Machine-learning estimates, not calculations

- Co2AlSi2(01-11) on a HgIn(11-20) substrate: ML-predicted r2SCAN+rVV10 W_sep 1.69 J/m^2
- SiS2(100) on an AlN(11-20) substrate: ML-predicted r2SCAN+rVV10 W_sep 0.44 J/m^2
- Pmn21 Cu2ZnSiS4(110) on R-3m KErS2(10-11): ML-predicted r2SCAN+rVV10 W_sep 0.53 J/m^2
- HoTe(100) on an YGe(010) substrate: ML-predicted r2SCAN+rVV10 W_sep 1.18 J/m^2
- film of Rh(001) on orthorhombic perovskite-structured NaTaO3(010): ML-predicted r2SCAN+rVV10 (remark: this method failed a lab check: a work of adhesion's change between two substrates) W_sep 0.89 J/m^2
- Pt3Si(10-1) on an Y2C3(110) substrate: ML-predicted r2SCAN+rVV10 W_sep 3.17 J/m^2
- Pd(110) on a SrTa2O6(100) substrate: ML-predicted r2SCAN+rVV10 (remark: this method failed a lab check: work of separation) W_sep 1.23 J/m^2
- film of Ca(111) on B-ended aluminium diboride-structured AlB2(0001): ML-predicted r2SCAN+rVV10 (remark: this method has passed no lab check, and failed one on pairs that react) W_sep 3.09 J/m^2